Surrogate-model predictions

According to ML-r²SCAN+rVV10, cubic Ir(111) on top of α-Th(111) has an ideal work of separation of 5 J/m2. According to ML-r²SCAN+rVV10, hexagonal Ti3Se4(10-10) on top of rhombohedral Ni3S2(01-12) has an ideal work of separation of 2.1 J/m2. According to ML-r²SCAN+rVV10, rhombohedral Sr2NI(0001) on top of rhombohedral NaInS2(10-11) has an ideal work of separation of 0.3 J/m2. At the ML-r²SCAN+rVV10 level, hexagonal WC(10-10) on top of cubic SrPd2(111) shows an ideal work of separation of 2.8 J/m2. At the ML-r²SCAN+rVV10 level, WC-type ZrTe(10-11) on top of tetragonal TeO2(110) (remark: this method failed a lab check: work of separation) shows an ideal work of separation of 2.6 J/m2. According to ML-r²SCAN+rVV10, Cu(001) on WSi2(101) (molybdenum disilicide structure) (remark: this method has passed no lab check, and failed one on pairs that react) has an ideal work of separation of 3.2 J/m2. At the ML-r²SCAN+rVV10 level, δ-Ni2Si(001) on top of cubic KCl(110) (remark: this method failed a lab check: work of separation) shows an ideal work of separation of 0.6 J/m2. At the ML-r²SCAN+rVV10 level, tetragonal CuGaSe2(110) on top of orthorhombic Na2PtO2(001) shows an ideal work of separation of 0.4 J/m2. According to ML-r²SCAN+rVV10, rhombohedral LiPb(10-11) on top of hexagonal YB2(10-11) has an ideal work of separation of 1.6 J/m2. At the ML-r²SCAN+rVV10 level, Aem2 Ta3S2(010) on F-43m HfPdSn(110) (remark: this method failed a lab check: work of separation) shows an ideal work of separation of 1.2 J/m2. According to ML-r²SCAN+rVV10, cubic ZrRh3(110) on top of tetragonal Cu2S(100) (remark: this method failed a lab check: work of separation) has an ideal work of separation of 2.4 J/m2. At the ML-r²SCAN+rVV10 level, Fd-3m MgCu2(100) on I41/amd WB(001) shows an ideal work of separation of 3.2 J/m2.